Predictions of a model fitted to DFT for real and hypothetical materials:

Ge1 H3 N1 O7 P2 (P3, No. 143) by ML-r²SCAN+rVV10 → G 32 GPa
B2 Be3 Si1(102) surface (I-42d, No. 122) by ML-r²SCAN → E_vac − E_VBM 4.3 eV
amorphous SiO2/HfO2 with an oxide layer of 75% Y and 25% Sr by ML-r²SCAN (remark: a learned potential made the glass; this method failed a lab check; the HfO2 is largely crystalline) → gate threshold voltage shift -0.64 V
CaSnO3–KTa0.75Nb0.25O3 heterointerface, (001) orientation, at the in-plane lattice constant of KTa0.5Nb0.5O3 by an ML model of a dielectric-dependent hybrid + spin-orbit coupling (remark: this method failed a lab check) → conduction band discontinuity ΔEc (positive if higher in KTa0.75Nb0.25O3) -0.7 eV
P63/mmc Nb2GaC(10-10) on P6/mmm MgB2(10-10) by ML-r²SCAN+rVV10 (remark: this method failed a lab check) → work per unit area to separate the interface into two free surfaces 2.9 J/m²
Sr0.5Ca0.5HfO3–AgSbO3 heterointerface, (001) orientation, at the in-plane lattice constant of KTaO3 by an ML model of a dielectric-dependent hybrid + spin-orbit coupling (remark: this method failed a lab check) → valence band discontinuity ΔEv (positive if higher in Sr0.5Ca0.5HfO3) -1.0 eV
Al18 Ga27 Gd15 Ir4 Sb6 (P3, No. 143) by ML-r²SCAN → formation enthalpy -0.6 eV/atom
glassy MoTaSi (atomic ratio Mo:Ta:Si = 80:15:5) by ML-r²SCAN (remark: a learned potential made the glass) → energy of formation from the elements 0.2 eV/atom